Approximate values: calculated results with some random noise added.

The ΔE_seg per defect obtained with approximate LDA (VASP, on a learned potential's structure, grain ang: 14, mesh ang: 32, relaxed ang: 10) for the Ru(10-11) GB with S_i at site 2 is -0.5 eV.
In this work, the ΔE_seg per defect for a Σ = 5 (210) boundary in iridium containing silicon in interstitial void 1 at the approximate r2SCAN meta-GGA level is about -1.71 eV.
Based on approximate r2SCAN (VASP, cutoff ev: 450, mesh ang: 32), the ΔE_seg per defect for a Σ11(113) grain boundary in cobalt with sulfur replacing the host atom at the most spacious site is estimated at -0.32 eV.
As for a Σ17(530) CSL boundary in Mo (second configuration) missing one host atom each at the expanded and compressed sites, the ΔE_seg per defect with approximate r2SCAN (Ansatz, on a learned potential's structure, mesh ang: 32) comes out at -3.04 eV.
Evaluating the ΔE_seg per defect for a (10-11) grain boundary in Ru with O substituted at the small-volume site with approximate r2SCAN (VASP, on a learned potential's structure, grain ang: 16, mesh ang: 32, relaxed ang: 10) gives -1.3 eV.
Result for a (21-30) grain boundary in Ru with S in hole 1, approximate r2SCAN meta-GGA level, ΔE_seg per defect: about -2.9 eV.
Next is Cu Σ5(310) GB + V_Cu (tight site), where approximate r2SCAN meta-GGA puts the ΔE_seg per defect at -0.47 eV.
In approximate r2SCAN meta-GGA, the ΔE_seg per defect associated with a Σ = 5 (210) boundary in iridium containing oxygen in interstitial void 1 is -1.4 eV.
For the ΔE_seg per defect for a Σ3(112) grain boundary in Ir with Cl at interstitial site 1, the approximate r2SCAN (VASP, on a learned potential's structure, coarse mesh) value is about -2.32 eV.
Entry for a Σ5(210) grain boundary in copper with carbon atoms occupying interstices 1 and 2: approximate r2SCAN (Ansatz, relaxing) ΔE_seg per defect = -1.3 eV.
Density functional theory with approximate r2SCAN (Ansatz, on a learned potential's structure, mesh ang: 32) puts the ΔE_seg per defect for the C-doped Mo Σ13(320) grain boundary (configuration 2, dopants at both interstitial sites 1 and 2) at -2.30 eV.
Q: What is the approximate r2SCAN meta-GGA ΔE_seg per defect for Cu Σ5(310) GB model 2 with C_i at site 2 and S_Cu at the tight site? A: about -0.47 eV.
